Crystal	Space group	System	Method	Remark	Result
orthorhombic intermetallic PdPtBe4	Pmn2_1, No. 31	-	ML-r2SCAN	-	bulk modulus 183 GPa
RbPbTa3MoO12	Cm	-	ML-r2SCAN	-	formation energy -2.66 eV per atom
tetragonal ScSe4 (scandium selenide)	P4/mbm, No. 127	(111) facet	ML-r2SCAN	-	surface energy 0.16 J/m²
Rb3Ta3P2O14	P-62m	-	ML-HSE06	-	predicted band gap 4.49 eV
amorphous Si0.84Zr0.16O0.364N1.091	-	-	ML-r2SCAN	a learned potential made the glass	static dielectric constant 10.1
monolayer MoS2 on RhTe2	-	-	ML-r²SCAN+rVV10 with HSE06 band edges	this method failed a lab check	electron barrier 0.81 eV
amorphous Si15Se42S43	-	-	an ML model of a learned potential	-	density 2.72 g/cm³
CuZn(110)/AlF3(10−10) stack	-	-	ML-r²SCAN+rVV10	this method failed a lab check	work of separation 0.21 J/m²